At the ML-r²SCAN+rVV10 level, zirconia (101) (P42/nmc)/magnesium diboride (10-11) (P6/mmm) (remark: this method failed a lab check) shows a W_sep of 1.85 J/m2.

According to ML-r²SCAN+rVV10, AlInN2 (010) (Pmc21) [wurtzite (10-10)]/titanium disilicide (001) (Fddd) (remark: this method failed a lab check) has a W_sep of 2.52 J/m2.

At the ML-r²SCAN+rVV10 level, titanium diantimonide (101) (I4/mcm)/gallium arsenide (110) (F-43m) (remark: this method failed a lab check) shows a W_sep of 0.94 J/m2.

At the ML-r²SCAN+rVV10 level, R-3m NaYS2(10-14) on Cmc21 Rb2S3(010) (remark: this method failed a lab check) shows a W_sep of 0.50 J/m2.

At the ML-r²SCAN+rVV10 level, P63mc ZnO(11-20) on P42/mnm SnO2(110) (remark: this method failed a lab check) shows a W_sep of 1.34 J/m2.

At the ML-r²SCAN+rVV10 level, Fm-3m NaCl(100) on Fdd2 Au2O3(010) (remark: this method failed a lab check) shows a W_sep of 0.92 J/m2.

According to ML-r²SCAN+rVV10, R-3 CaPdF6(11-20) on Fm-3m NdTe(100) (remark: this method failed a lab check) has a W_sep of 4.58 J/m2.

At the ML-r²SCAN+rVV10 level, sodium chloride (100) (Fm-3m)/Ba2ZnAs2 (010) (Ibam) (remark: this method failed a lab check) shows a W_sep of 0.41 J/m2.